AgSb3O8 in P2_1/c
functional: ML-r2SCAN meta-GGA
static dielectric constant ε0: 12.2

CdSc2O4 in Fd-3m
functional: ML-r2SCANh
static dielectric constant ε0: 14.4

GeV2O6 in P2_12_12
functional: ML-r2SCAN+U and HSE06
static dielectric constant ε0: 27.7

sodium niobate (NaNbO3) in C2
functional: ML-r2SCANh
static dielectric constant ε0: 19.5

MnSi4P5 in P1
functional: ML-r2SCAN meta-GGA
static dielectric constant ε0: 23.6

Rb6LiAl3Ga6Te17 in P-62c
functional: ML-r2SCAN and r2SCAN+rVV10
static dielectric constant ε0: 9.7

MgMo6O16 in P-3m1
functional: ML-r2SCAN+U and HSE06
static dielectric constant ε0: 10.0

Sb2Si2O7 in P-1
functional: ML-r2SCAN+U and HSE06
static dielectric constant ε0: 9.0

C13H18N6O in P2_1
functional: ML-r2SCAN and r2SCAN+rVV10
static dielectric constant ε0: 3.75

BeTa2O6 in P-31m
functional: ML-HSE06 hybrid DFT
static dielectric constant ε0: 45.3

β-Na2ThF6
functional: ML-r2SCAN meta-GGA
static dielectric constant ε0: 10.0

indium antimonate (InSbO4) in Cmcm
functional: ML-r2SCAN meta-GGA
static dielectric constant ε0: 10.0

LuAl2BiO6 in P-1
functional: ML-r2SCAN meta-GGA
static dielectric constant ε0: 30.0

Cu3CdNa2S2Cl6 in P-1
functional: ML-HSEsol
static dielectric constant ε0: 7.9

CaSiSe3 in C2/c
functional: ML-PBE0
static dielectric constant ε0: 10.1

B22P3S4 in P2/m
functional: ML-r2SCAN meta-GGA
static dielectric constant ε0: 6.51

ordered Hg0.25Mg0.75S in P-43m
functional: ML-r2SCAN and r2SCAN+rVV10
static dielectric constant ε0: 8.4

Sr2MgSe3 in Pnma
functional: ML-r2SCAN and r2SCAN+rVV10
static dielectric constant ε0: 11.1

SrB2S4 in Fddd
functional: ML-r2SCAN meta-GGA
static dielectric constant ε0: 8.0

NaAgAl2S4 in Pc
functional: ML-r2SCAN and r2SCAN+rVV10
static dielectric constant ε0: 6.9

Na2WCl6 in C2/m
functional: ML-r2SCAN+U+rVV10 and HSE06
static dielectric constant ε0: 5.91

LiHgPO4 in P-42_1m
functional: ML-r2SCAN meta-GGA
static dielectric constant ε0: 8.1

LiRhF6 in R-3
functional: ML-r2SCAN meta-GGA
static dielectric constant ε0: 6.6

GeBr2F2 in C2/c
functional: ML-r2SCAN and r2SCAN+rVV10
static dielectric constant ε0: 4.24

Zr2RuNiBi2 in I-42d
functional: ML-r2SCAN meta-GGA
static dielectric constant ε0: 29.6

La6Lu4Si3O17 in P-1
functional: ML-r2SCAN meta-GGA
static dielectric constant ε0: 22.8

ScFeO3 in R-3c
functional: ML-r2SCANh
static dielectric constant ε0: 27.2

C6H12MgO14Si2 in P-1
functional: ML-r2SCAN and r2SCAN+rVV10
static dielectric constant ε0: 4.21

Ca2GeS3 in Immm
functional: ML-r2SCAN and r2SCAN+rVV10
static dielectric constant ε0: 80

Ba14Eu7CdSb9O48 in C2/m
functional: ML-r2SCAN and HSE06
static dielectric constant ε0: 22.0

BaLaLiS3 in Cmcm
functional: ML-r2SCAN and r2SCAN+rVV10
static dielectric constant ε0: 13.7

skutterudite ThOs4As12
functional: ML-r2SCAN meta-GGA
static dielectric constant ε0: 55.7